Estimated by a model fitted to DFT

ML-predicted HSE06 hybrid DFT predicts that a vacancy of Ga next to interstitial Li in wurtzite GaN [P63mc] has a pairing energy for $\mathrm{V_{Ga}}^{0}$ + $\mathrm{Li_{i}}^{1+}$ → ($\mathrm{V_{Ga}}$-$\mathrm{Li_{i}}$)$^{1+}$ (energy cost of separating the pair) of 1.09 eV.
surrogate HSE06 hybrid DFT predicts that a complex of lutetium at the hafnium position and cobalt in an interstitial position in monoclinic hafnium(IV) oxide (remark: shallow levels aren't counted) has a (2+/1+) CTL above the VBM of 1.57 eV.
estimated HSE06 hybrid DFT predicts that Sc on Si's site next to interstitial Cu in α-quartz SiO2 [P3221] has a pairing energy for $\mathrm{Sc_{Si}}^{1-}$ + $\mathrm{Cu_{i}}^{1-}$ → ($\mathrm{Sc_{Si}}$-$\mathrm{Cu_{i}}$)$^{2-}$ (energy cost of separating the pair) of -0.11 eV.
ML-estimated HSE06 hybrid DFT gives a complex of phosphorus at the silicon position and beryllium in an interstitial position in 4H-carborundum [P6$_{3}$mc] a pairing energy for Fermi level at the conduction band minimum (energy cost of separating the pair) of 0.29 eV.